Machine-learning estimates, not calculations

{"formula": "Cmcm Nb2B3(010) on Cmcm CaTi2O4(010)", "xc": "ML-predicted r2SCAN+rVV10", "work of separation W_sep [J/m^2]": 3.79}
{"formula": "Al(111)/MoB(110) (α-MoB structure) interface", "xc": "ML-predicted r2SCAN+rVV10", "remark": "this method has passed no lab check, and failed one on pairs that react", "work of separation W_sep [J/m^2]": 2.97}
{"formula": "CrB-type TaB(111)/high-temperature BaSiO3(001) junction", "xc": "ML-predicted r2SCAN+rVV10", "remark": "this method failed a lab check: work of separation", "work of separation W_sep [J/m^2]": 0.96}
{"formula": "cubic LaCd(111)/cubic Rb2Se(111) junction", "xc": "ML-predicted r2SCAN+rVV10", "remark": "this method failed a lab check: work of separation", "work of separation W_sep [J/m^2]": 0.86}
{"formula": "P6/mmm SrAg5(10-10) on Pnma GeS(100)", "xc": "ML-predicted r2SCAN+rVV10", "remark": "this method failed a lab check: work of separation", "work of separation W_sep [J/m^2]": 0.95}
{"formula": "tetragonal NbP(001)/tetragonal SnO2(110) junction", "xc": "ML-predicted r2SCAN+rVV10", "remark": "this method failed a lab check: work of separation", "work of separation W_sep [J/m^2]": 3.58}
{"formula": "TaN(10-10) [P-6m2]/cubic ZnTe(100) junction", "xc": "ML-predicted r2SCAN+rVV10", "remark": "this method failed a lab check: work of separation", "work of separation W_sep [J/m^2]": 0.48}
{"formula": "tetragonal HfSiS(001)/orthorhombic Y3Ge5(011) junction", "xc": "ML-predicted r2SCAN+rVV10", "work of separation W_sep [J/m^2]": 0.8}